Machine-learning estimates, not calculations

{"formula": "bixbyite In₂O₃", "sg": "Ia3̄", "case": "Zn dopant on an In site paired with Co in an interstitial position", "xc": "ML-predicted DFT-HSE06", "remark": "shallow levels aren't counted", "(2+/+) double donor level above the valence band [eV]": 1.15}
{"formula": "monoclinic ZrO2", "sg": "P21/c", "case": "N on O's site next to Sn on Zr's site", "xc": "estimated DFT-HSE06", "complex binding energy (energy cost of separating the pair) for N_O′ + Sn_Zr′′ -> (N_O-Sn_Zr)′′′ [eV]": -0.53}
{"formula": "hexagonal La₂O₃", "case": "C dopant on a La site paired with a N dopant on an O site", "xc": "surrogate DFT-HSE06", "remark": "shallow levels aren't counted", "(4+/3+) transition level below the conduction band [eV]": 3.24}
{"formula": "3C-SiC", "case": "migration of the Nb_C–V_C pair, q=+4", "xc": "ML-DFT-r2SCAN", "migration barrier [eV]": 5.84}